Estimated by a model fitted to DFT

| formula | theory | remark | work of separation (WoS) [J/m2] |
|---|---|---|---|
| orthorhombic CaTi2O4(010)/hexagonal Sm(0001) stack | ML-r2SCAN+rVV10 | - | 2.5 |
| B2 PrHg(111)/cubic K2Se(111) stack | ML-r2SCAN+rVV10 | this method failed a lab check: work of separation | 0.8 |
| TiSi2(021) [Cmcm]/cubic Cu3Au(110) stack | ML-r2SCAN+rVV10 | - | 3.1 |
| hexagonal InN(10-10)/tetragonal AlInAs2(001) [zincblende (100)] stack | ML-r2SCAN+rVV10 | - | 1.4 |
| body-centered cubic V(111)/TiSi2(021) [Cmcm] stack | ML-r2SCAN+rVV10 | - | 4.5 |
| hexagonal Tc(10-10)/β-Mn-type Mo3Al2C(110) stack | ML-r2SCAN+rVV10 | - | 4.6 |
| Cmcm CaPtO3(110) on I4/mmm Ba2ZrO4(001) | ML-r2SCAN+rVV10 | - | 1.1 |
| rhombohedral TlBiS2(0001)/tetragonal Bi2O2Te(112) stack | ML-r2SCAN+rVV10 | - | 0.4 |